Estimated by a model fitted to DFT

beta-Ga2O3 [C2/m], single Sc atom replacing Ga and the Fe_Ga substitutional defect on neighbouring sites; ML-estimated HSE06; neutral complex dissociation energy: 0.03 eV
4H-SiC, N interstitial paired with Cl at a site normally held by C at nearest-neighbour distance; ML-estimated HSE06; energy lowering upon pairing, Cl_C(+1) + N_i(-1) → Cl_C–N_i(0): 1.77 eV
α-beryllia, Ca replacing Be neighboring an interstitial vanadium atom; ML-predicted HSE06; binding energy (positive if they attract) (between neutral defects): 0.85 eV
anatase TiO2, Zn replacing a Ti atom paired with a Cl_i interstitial; surrogate HSE06; binding energy (positive if they attract) (Zn_Ti(0) + Cl_i(+1) → Zn_Ti–Cl_i(+1)): 0.72 eV
HfZrO4 [Pc], vacancy left by a missing O atom and a single Be atom replacing Hf side by side, an ordered alloy; surrogate HSE06; binding energy for Be_Hf(-2) + v_O(-2) → Be_Hf–v_O(-4): -0.27 eV
BN [F-43m], Si_B substitutional defect and Sb occupying one B site on neighbouring sites; surrogate HSE06; fixed-charge binding energy for Sb_B(0) + Si_B(-1) → Sb_B–Si_B(-1): 1.96 eV
monoclinic HfO2, F_O-Nb_Hf pair; ML-predicted HSE06; binding energy with the Fermi level at the conduction band's bottom: 0.27 eV
rhombohedral perovskite LaAlO3, zinc substituting for lanthanum paired with a carbon atom at an interstitial site; estimated HSE06; binding energy (positive if they attract) (Zn_La(-1) + C_i(+1) → Zn_La–C_i(0)): 1.71 eV
α-Al2O3, nearest-neighbor pair of a chlorine interstitial and substitutional tin on the aluminum sublattice; estimated HSE06; binding energy (positive if they attract) (Sn_Al(+1) + Cl_i(+1) → Sn_Al–Cl_i(+2)): -0.22 eV
wurtzite AlN, 1NN complex of Fe on the Al sublattice with an interstitial Na atom; ML-predicted HSE06; binding energy for all-neutral constituents: 3.23 eV
α-quartz SiO2, Sn on the Si sublattice directly beside Zn on the Si sublattice; ML-estimated HSE06; neutral complex dissociation energy: 0.56 eV
zinc-blende GaP, Ga vacancy in the first coordination shell of substitutional Na on the Ga site; ML-HSE06; equilibrium binding energy at the valence band's top: 1.71 eV
silicon, interstitial Na next to a single As atom replacing Si; estimated HSE06; defect-pair binding energy for As_Si(+1) + Na_i(+1) + 2 e⁻ → As_Si–Na_i(0): 0.09 eV
zinc-blende SiGe [F-43m], extra, interstitial Be atom beside substitutional Cu on the Ge sublattice, an ordered alloy; ML-estimated HSE06; binding energy in the neutral charge state: 1.8 eV
alpha-quartz GeO2, extra, interstitial Ni atom beside Ga substituting for Ge; ML-HSE06; binding energy (positive if they attract) (between neutral defects): 2.77 eV
hexagonal La2O3, Cu on La's site next to a vacancy of La; surrogate HSE06; binding energy for Cu_La(0) + v_La(-3) → Cu_La–v_La(-3): 0.74 eV
zinc-blende InP [F-43m], single Cl atom replacing P in the first coordination shell of a single As atom replacing In; ML-predicted HSE06; complex binding energy for total charge 0: 1.26 eV
C [Fd-3m], nearest-neighbour configuration of N on the C sublattice and Si substituting for C; surrogate HSE06; binding energy of the pair in charge state +1: 1.14 eV
cubic Y2O3 [Ia-3], F at an interstitial site as a nearest neighbour of the Ca-on-Y substitution; estimated HSE06; neutral complex dissociation energy: 0.97 eV
molybdenite (MoS2) [P63/mmc], strontium in place of one molybdenum atom paired with a Te_S substitution; ML-predicted HSE06; binding energy (Fermi level at the conduction band's bottom): 0.02 eV
monoclinic ZrO2, As_Zr-La_Zr pair; ML-predicted HSE06; neutral-state association energy: 3.41 eV
fluorite CeO2, one Mn atom in place of a host Ce atom immediately neighbouring Fe on the Ce sublattice; ML-predicted HSE06; binding energy, neutral complex from neutral partners: 0.37 eV
zinc-blende GaAs [F-43m], interstitial H atom with Sc at a site normally held by Ga as its nearest neighbour; ML-predicted HSE06; binding energy for Sc_Ga(0) + H_i(+1) → Sc_Ga–H_i(+1): 0.25 eV
wurtzite GaN [P63mc], Mn_Ga-P_N complex; estimated HSE06; binding energy of the +1 complex: 0.81 eV
litharge-type SnO, Ga-on-Sn substitution directly beside Cu at an interstitial site; ML-HSE06; binding energy (positive if they attract) (Fermi level at the valence band's top): 0.12 eV
c-BAs, substitutional Sc on the B site as a nearest neighbour of one Na atom in an interstitial position; ML-predicted HSE06; binding energy (positive if they attract) (between neutral defects): 0.37 eV
diamond-cubic Ge, complex of Zn in place of one Ge atom and Zn substituting for Ge; ML-estimated HSE06; defect-pair binding energy for Zn_Ge(-2) + Zn_Ge(-2) + h⁺ → Zn_Ge–Zn_Ge(-3): -0.75 eV
bixbyite Sc2O3, Y on Sc's site next to a vacancy of O; surrogate HSE06; binding energy (positive if they attract) (between neutral defects): 0.1 eV
antiferrodistortive SrTiO3, substitutional iron on the titanium sublattice beside chlorine replacing an oxygen atom; ML-estimated HSE06; defect-pair binding energy for Cl_O(+1) + Fe_Ti(+1) → Cl_O–Fe_Ti(+2): 0.06 eV
bulk 2H-WS2, Ti substituting for W as a nearest neighbour of the N_S substitutional defect; surrogate HSE06; fixed-charge binding energy (q = 0): 0.26 eV
crystalline InGaZnO4, with Ga and Zn ordered in rows, Ca_In-Mg_Zn complex; ML-predicted HSE06; binding energy (positive if they attract) (Ca_In(+1) + Mg_Zn(0) → Ca_In–Mg_Zn(+1)): 0.02 eV
beta-Si3N4, nearest-neighbor pair of a Ta atom occupying a Si site and C on the Si site; surrogate HSE06; fixed-charge binding energy for C_Si(+1) + Ta_Si(+1) → C_Si–Ta_Si(+2): 0.27 eV